Estimates for ideal, clean interfaces

When CuAl2(211)/ScSb(100) is calculated with ML-predicted r2SCAN+rVV10, the work of separation is 1.32 J/m². We ran ML-predicted r2SCAN+rVV10 on AuZn(100)/Lu(10-10) and found that its work of separation is 3.6 J/m². We ran ML-predicted r2SCAN+rVV10 on NiB(010)/LuPd(111) and found that its work of separation is 3.04 J/m². When In(001)/Hf(10-10) is calculated with ML-predicted r2SCAN+rVV10, the work of separation is 2.54 J/m². When F-43m AlP(110) on I-42d CuGaS2(101) is calculated with ML-predicted r2SCAN+rVV10, the work of separation is 0.93 J/m². We ran ML-predicted r2SCAN+rVV10 on NiS(11-20)/Ti2AlN(0001) and found that its work of separation is 4.2 J/m². We ran ML-predicted r2SCAN+rVV10 on Ag2SiS3(001)/HgCdO2(100) and found that its work of separation is 0.6 J/m². We ran ML-predicted r2SCAN+rVV10 on R-3c CaCO3(10-14) on Pnma YScO3(110) and found that its work of separation is 1.14 J/m². When Pd7Se4(010)/MnAl(001) is calculated with ML-predicted r2SCAN+rVV10, the work of separation is 3.22 J/m². When Ama2 Sr2GeSe4(010) on P42/mnm MgF2(100) is calculated with ML-predicted r2SCAN+rVV10, the work of separation is 0.45 J/m². We ran ML-predicted r2SCAN+rVV10 on LiPd(10-10)/CsICl2(10-11) (remark: this method failed a lab check: work of separation) and found that its work of separation is 1.89 J/m². We ran ML-predicted r2SCAN+rVV10 on Fe(110)/HfS2(0001) (remark: this method failed a lab check: work of separation) and found that its work of separation is 1.27 J/m².